Task: estimate the ML-r²SCAN, with HSE06's ε∞ result for ordered Zr₀.₂₅Ti₀.₇₅O₂ [Pca2₁, no. 29].
Answer: εs 53.8

Q: What does ML-r2SCAN give for a (101)-oriented HfRe₃Si₂Zr₃ surface [I4/mcm, no. 140]?
A: The surface energy per unit area is 2.50 J m-2.

Task: estimate the ML-r2SCAN result for the (110) surface of Al2Se3 [C2/m].
Answer: E_vac − E_VBM 6.22 eV

Q: What does ML-HSE06 + SOC give for In0.375Ga0.625P/ZnSe on Al0.9375Ga0.0625P(110) (remark: this method failed a lab check)?
A: The barrier height for electrons going from In₀.₃₇₅Ga₀.₆₂₅P to ZnSe is 0.08 eV.

Task: estimate the ML-r²SCAN+rVV10 result for amorphous TaTiGeOx (Ta:Ti:Ge = 72:20:8) (remark: a learned potential made the glass).
Answer: Young's modulus E 93 GPa

Task: estimate the ML-r2SCAN result for a (001)-oriented Ga₂HfMg₈P₂Pd₄ surface [C2/m, no. 12].
Answer: workfunction 3.62 eV

Task: estimate the ML-HSEsol result for Cu₃GaO₆Sc₂ [P6₃/mcm, no. 193].
Answer: εs 10.8

Q: What does ML-r2SCAN give for a neutral iron vacancy (VFe) in AlFe₁₄Mn [Cmmm, no. 65] (iron-rich environment)?
A: The E_f is 1.66 eV.